# ML estimates for known or invented materials

ML-r2SCAN+rVV10 predicts that a (132)-oriented surface of SnSe<sub>2</sub>S<sub>6</sub> in C2/m (from the bulk band edges) has an electron affinity (EA) of 5.08 eV.